A fitted model's guesses for known or invented materials (not simulated directly):

At the ML-r2SCAN+rVV10 level, RbNaGa2Cl8 [R-3] shows a formation enthalpy of -1.75 eV per atom.
According to an ML model of a dielectric-dependent hybrid + SOC, Ca0.5Pb0.5HfO3/Sr0.5Ca0.5Zr0.25Sn0.75O3 (substrate: Ba0.5Pb0.5Zr0.5Ge0.5O3(001)) (remark: this method failed a lab check) has a VBO (Ca0.5Pb0.5HfO3 relative to Sr0.5Ca0.5Zr0.25Sn0.75O3) of 1.68 eV.